CrYO3 (121) surface (Pnma) by ML-r2SCAN → γ_surf 1.73 J/m²
a-Al2O3-ZrO2-Ta2O5 (34.7 mol% ZrO2 and 3.3 mol% Ta2O5, balance Al2O3) by ML-r²SCAN+rVV10 (remark: a learned potential made the glass) → tensile modulus 151 GPa
film of BaSi6 on 3C-SiC(001) by ML-r²SCAN with HSE06 band edges (remark: this method failed a lab check) → n-type Schottky barrier 0.25 eV
alpha-Al4SiC4 (11-20) surface by ML-r2SCAN → ionization energy 4.53 eV
ReGa5 (Cmce) by ML-r2SCAN → shear modulus μ 58 GPa
CuK2C4O10 (P2_1/m) by ML-HSE06 → estimated band-gap energy 3.93 eV
amorphous SiO2/HfO2 stack with an oxide layer whose cations are 75% barium and 25% mercury by ML-r2SCAN (remark: a learned potential made the glass; this method failed a lab check; the HfO2 is largely crystalline) → V_t shift -1.318 V
Zr3Fe4Ge4 (Immm), (015) surface by ML-r2SCAN → γ_surf 1.76 J/m²
C4H14Br2N2 (P21/c) by ML-r²SCAN+rVV10 → effective mass of electrons 0.91 m0
Sr3B2S6 (C2/m), B vacancy hopping, ion charge: 1, path: the easiest by ML-HSE06 on a learned potential's paths → migration energy 1.01 eV
HfLaSrSbO7 (P2_1/c) by ML-HSE06 → estimated band-gap energy 5.72 eV
ZnCu4Pt2 (C2/m), Zn_Pt–Pt_Zn double antisite, charge: 0 by ML-r2SCAN → energy cost of swapping two nearby atoms 0.27 eV
In2Ca2O5 (P-3m1) by ML-DD-RSH-CAM with spin-orbit coupling → estimated band-gap energy 4.09 eV
monolayer ZrSe2 on Ta(110) by ML-r²SCAN+rVV10 with HSE06 band edges (remark: this method failed a lab check) → n-type Schottky barrier 0.41 eV
Sn6Co (Fm-3m) by ML-r2SCAN → estimated band-gap energy 0.00 eV
La3YN4 (Pm-3m), S on N's site by an ML model of the study of a defect (r²SCAN, against HSE06's band edges) (remark: further charges may be stable) → defect formation energy at mid-gap under the most favorable growth conditions 0.03 eV